According to ML-r2SCAN, the Sc-Mg-Ru compound Sc4MgRu in P4/mmm has a shear modulus of 37 GPa.
According to ML-r2SCAN, quasi-harmonic to first order, the Mg-Ir-Sn compound Mg2Ir2Sn in C2/c has a mean linear thermal expansion coefficient at room temperature from r2SCAN of 10 ppm/K.
At the ML-HSE06 level, the Tb-Y-Ga-Au compound TbY2Ga5Au in Pba2 (remark: 4f levels left out) shows a predicted bandgap energy of 0.0 eV.
According to ML-r2SCAN and r2SCAN+rVV10, Ba3Si2SnO5 in C2 has a static relative permittivity of 14.
At the ML-r2SCAN with HSE06 band edges level, the interface between YAu and gallium nitride (0001) (remark: this method failed a lab check) shows an n-type Schottky barrier height of 1.1 eV.
At the ML-r2SCAN level, lanthanum yttrium phosphorus silicon oxide glass (La0.36Y0.28P0.21Si0.15O1.785) (remark: a learned potential made the glass) shows a static dielectric constant of 15.
According to ML-r2SCAN+rVV10 with HSE06 band edges, antimony incorporated on the tellurium sublattice in BaTeS3 in Pnma (remark: further charges may be stable) has a trap level E_t − E_v (−1/0) of 0.9 eV.
According to ML-r2SCAN with HSE06's shift, amorphous Ta75Si22B3 oxide (remark: a learned potential made the glass; this method failed a lab check) has a predicted Tauc-plot optical bandgap of 4.8 eV.
According to ML-r2SCAN, HAs23O47 in Pm has a shear modulus of 29 GPa.
At the ML-r2SCAN level, the Hf-Mo-Co compound HfMoCo4 in R3 shows a plasma energy of 2.4 eV.
According to ML-r2SCAN, a neutral nitrogen vacancy in Mg2AsN3 in Cmc21 (N-rich) has a ΔE_f of 2.3 eV.
At the ML-r2SCAN level, HfAg2WF11 in C2/c shows a m_h* of 13 m0.
At the ML-LDA level, the (111) surface plane of zirconium rhodium germanide Zr2RhGe4 in Cmcm shows a work function φ of 4.4 eV.
At the ML-r2SCAN+rVV10 level, Sc2CrSn2Se3S4 in Amm2 shows an incompressibility of 46 GPa.
At the ML-r2SCAN+rVV10 with HSE06 band edges level, a film of lanthanum oxyselenide (0001) on trigonal silicon nitride (10-10) shows a valence band offset (La2O2Se relative to Si3N4) of 0.2 eV.
According to ML-r2SCAN, the Al(P) alloy at 850 K has a free energy of grain boundary segregation of -0.6 eV.